A fitted model's guesses for materials that may not exist (not simulated directly)

Within ML-r2SCAN, crystalline W3MoC4 on amorphous HfO2, with 4.5 interfacial O atoms per nm² (remark: a learned potential made the glass; this method failed a lab check) is found to have an effective work function of 5.22 eV.
W3Os on amorphous Al2O3 was studied in ML-r2SCAN (remark: a learned potential made the glass; this method failed a lab check), where its effective work function equals 4.18 eV.
Tl3Ti on amorphous SiO2 was studied in ML-r2SCAN (remark: a learned potential made the glass; this method failed a lab check), where its effective work function equals 3.78 eV.
largely disordered Ru3Ir on amorphous Al2O3 was studied in ML-r2SCAN (remark: a learned potential made the glass; this method failed a lab check), where its effective work function equals 4.83 eV.
Within ML-r2SCAN, InIr on amorphous HfSiO4 (remark: a learned potential made the glass; this method failed a lab check) is found to have an effective work function of 4.29 eV.
Within ML-r2SCAN, Ru3Ta on amorphous Al2O3, with 7 interfacial O atoms per nm² (remark: a learned potential made the glass; this method failed a lab check) is found to have an effective work function of 5.29 eV.
Within ML-r2SCAN, crystalline Ir3MoC4 on amorphous HfO2 (remark: a learned potential made the glass; this method failed a lab check) is found to have an effective work function of 4.57 eV.
Within ML-r2SCAN, WHf on amorphous HfSiO4 (remark: a learned potential made the glass; this method failed a lab check) is found to have an effective work function of 3.97 eV.